Machine-learning estimates, not calculations

We ran ML-predicted r2SCAN on interstitially diffusing Br in the +3 charge state in HfO2 (monoclinic) and found that its diffusion barrier is 2.27 eV.